Properties predicted by machine learning for materials that may not exist (not calculations):

We ran ML-r2SCAN+rVV10 with HSE06 band edges on BaGeO3 (001) covered by HfB12 (111) (remark: this method failed a lab check) and found that its electron barrier is 0.6 eV.
We ran ML-r²SCAN on scandium disilicide (ScSi2) in I41/amd, No. 141 and found that its shear modulus is 60 GPa.
When Cr in Ti at 800 K is calculated with ML-r²SCAN, the free energy of segregation to grain boundaries is -0.2 eV.
When Pt and Y on each other's sites in Y2PtCuAl4 in Amm2 (charge: 0) is calculated with ML-r²SCAN, the energy to exchange two nearby atoms is 3.5 eV.
When Fr3V11Ni6Ge2O40 in P-1, No. 2 is calculated with ML-r2SCAN+U, the estimated band gap is 0.7 eV.
We ran ML-r²SCAN on TiNi4Ge in C2/m, No. 12 and found that its formation energy is -0.3 eV/atom.
We ran ML-r²SCAN on the (102) surface of HoMoC2 in Pnma and found that its surface energy is 1.9 J/m2.
When a neutral cadmium vacancy defect in Cd4SSe3 in P-43m, No. 215 (Cd-rich) is calculated with ML-r2SCAN+rVV10, the formation energy is 3.8 eV.
We ran ML-r2SCAN with HSE06 band edges on the Rh2Si–3C-SiC (100) interface (remark: this method failed a lab check) and found that its electron barrier is 0.7 eV.
We ran ML-r²SCAN on V3NiIr2 in Cmmm, No. 65 and found that its shear modulus is 118 GPa.
We ran ML-r2SCAN on a learned potential's paths on Nb migration by the vacancy mechanism in K3NbO3S in P21/m (charge: 3, path: the easiest) and found that its migration barrier is 1.6 eV.
When HfCdP2(01-13) in P3m1, No. 156 is calculated with ML-r²SCAN, the ionization energy is 5.0 eV.
We ran ML-HSE on a bromine-on-selenium substitution in tin monoselenide (SnSe) in Pnma, No. 62 (remark: further charges may be stable) and found that its transition level above valence band (+1/0) is 1.0 eV.
When a sodium-on-zinc substitution in zinc metasilicate (ZnSiO3) in R-3, No. 148 is calculated with an ML model of the study of a defect (r2SCAN, against HSE06's band edges) (remark: further charges may be stable), the defect's formation energy in mid-gap, under the growth that favours it is 0.1 eV.
We ran ML-r²SCAN on FrNb10Ru2O22 in P2/c, No. 13 and found that its formation energy is -2.5 eV/atom.
When the 4H-SiC–a-Sc0.8Bi0.2O1.29N0.14 interface is calculated with ML-r2SCAN with hybrid band edges (remark: a learned potential made the glass; this method failed a lab check), the electron barrier is -0.1 eV.
When CuZnAlO4 in Imma (at 300 K) is calculated with ML-r²SCAN, the isotopically pure lattice thermal conductivity is 27 W/(m K).
We ran ML-r²SCAN on the (001) surface of Li2RuNbO6 in Pc (from the bulk band edges) and found that its ionization energy is 6.3 eV.
We ran ML-r2SCAN+rVV10 on CsCuPuSe3 in Cmcm, No. 63 and found that its mean electron effective mass is 8 m_e.
When the GaAs–a-Ta0.7Ti0.3O2.35 interface is calculated with ML-r2SCAN with hybrid band edges (remark: a learned potential made the glass; this method failed a lab check), the electron barrier is 1.0 eV.
When VCl3·6H2O in P21/c, No. 14 (at 300 K) is calculated with ML-r2SCAN+U, the isotopically pure lattice thermal conductivity is 1.3 W/(m K).
When a neutral V vacancy in VAg10 in Fd-3m (V-rich) is calculated with ML-r²SCAN, the formation energy is 0.7 eV.
When K2LiZnBr5 in Cmc21, No. 36 is calculated with ML-r²SCAN, the electronic permittivity is 3.0.
When La3Te4(100) in C2/m, No. 12 is calculated with ML-r2SCAN+rVV10, the work function is 2.7 eV.